Surrogate-model predictions for real and hypothetical materials (not calculations):

At the ML-RPBE level, the (001) BSb₁₆Ta₇ surface in Pnma, no. 62 shows a DFT-RPBE adsorption energy E_ads of N of -0.4 eV.

At the ML-DFT (r2SCAN) level, the (1-11) CuK₆O₈Si₂ surface in P-1, no. 2 shows an IP of 3.1 eV.

According to ML-r2SCAN+rVV10, TiTaS₄ (2L) (remark: this method failed a lab check) has a work of separation of 0.34 J m-2.

At the ML-hybrid DFT (HSE06) level, BaMoSbO6 in P312 shows a high-frequency dielectric constant ε_∞ of 3.8.